Rough figures, taken from calculations and perturbed at random

The complex formed by fluorine at the oxygen position and sulfur at the oxygen position in low quartz (silica) was studied in approximate HSE06 (remark: the host may rearrange around F_O(0)), where its binding energy Eb for neutral defects (positive means attraction) equals 0.88 eV.
The complex formed by antisite carbon on the silicon sublattice and scandium at the silicon position in 4H-silicon carbide was studied in approximate HSE06, where its binding energy Eb for Fermi energy at mid-gap (positive means attraction) equals -0.07 eV.
The complex formed by lutetium at the hafnium position and tungsten at the hafnium position in monoclinic hafnia (P2_1/c) was studied in approximate HSE06, where its binding energy Eb for (Lu_{Hf}–W_{Hf}) (q = 0) formed from Lu_{Hf} (q = -1) + W_{Hf} (q = +1) (positive means attraction) equals 0.05 eV.
The complex formed by boron on a lattice site and boron on a lattice site in germanium-I was studied in approximate HSE06, where its binding energy Eb for Fermi energy at the conduction band edge (positive means attraction) equals -1.17 eV.
The complex formed by sulfur at the oxygen position and a lithium interstitial defect in beta-gallium(III) oxide was studied in approximate HSE06, where its binding energy Eb for (S_{O}–Li_{i}) (q = +1) formed from S_{O} (q = 0) + Li_{i} (q = +1) (positive means attraction) equals -0.18 eV.
Within approximate HSE06, a vacancy of O next to interstitial H in θ-Al2O3 (C2/m) is found to have a binding energy Eb for Fermi energy at the valence band edge (positive means attraction) of -0.37 eV.
The complex formed by nitrogen on a lattice site and antimony on a lattice site in diamond cubic silicon (Fd-3m) was studied in approximate HSE06, where its binding energy Eb for Fermi energy at mid-gap (positive means attraction) equals 0.86 eV.
Within approximate HSE06, the complex formed by aluminum at the zirconium position and hafnium at the zirconium position in baddeleyite (zirconium dioxide) (remark: the host may rearrange around Al_Zr–Hf_Zr(+1); the host may rearrange around Al_Zr(+1)) is found to have a binding energy Eb for (Al_{Zr}–Hf_{Zr}) (q = +1) formed from Al_{Zr} (q = +1) + Hf_{Zr} (q = 0) (positive means attraction) of -0.39 eV.
Within approximate HSE06, Sn on C's site next to interstitial C in C (Fd-3m) (remark: Sn_C–C_i(+1) may not be converged) is found to have a binding energy Eb for (Sn_{C}–C_{i}) (q = +1) formed from Sn_{C} (q = 0) + C_{i} (q = +1) (positive means attraction) of 1.93 eV.
The complex formed by molybdenum at the indium position and zinc at the indium position in bixbyite indium(III) oxide (Ia-3) was studied in approximate HSE06, where its binding energy Eb for neutral defects (positive means attraction) equals 1.68 eV.
Within approximate HSE06, the complex formed by hafnium at the indium position and a zinc vacancy in monoclinic IGZO (InGaZnO4) (P2/m) (an ordered alloy) (remark: the host may rearrange around Hf_In–v_Zn(+2); a lower state of Hf_In–v_Zn(+2) may be missing; the host may rearrange around v_Zn(+1); a lower state of v_Zn(+1) may be missing) is found to have a binding energy Eb for (Hf_{In}–V_{Zn}) (q = +2) formed from Hf_{In} (q = +1) + V_{Zn} (q = +1) (positive means attraction) of -0.75 eV.
The complex formed by copper at the gallium position and nitrogen at the arsenic position in zinc-blende gallium arsenide was studied in approximate HSE06, where its binding energy Eb for neutral defects (positive means attraction) equals 0.02 eV.